# Surrogate-model predictions for known or invented materials

With ML-r²SCAN+rVV10 with HSE06 band edges, we obtain for cubic MgAl2O4(100) on top of cubic ZrOS(110) a conduction band step from the substrate to the film of 1.61 eV.
With ML-r²SCAN+rVV10 with HSE06 band edges, we obtain for R-3m Ba2NF(10-14) on R-3c Ga2O3(01-12) a conduction band step from the substrate to the film of -0.19 eV.
Calculations on P-3m1 SnSe2(0001) on I-42m Cu2CdSiTe4(001) with ML-r²SCAN+rVV10 with HSE06 band edges yield a conduction band step from the substrate to the film of -0.76 eV.
Calculations on cubic Ge(111) on top of tetragonal AgAlS2(101) with ML-r²SCAN+rVV10 with HSE06 band edges yield a conduction band step from the substrate to the film of -0.79 eV.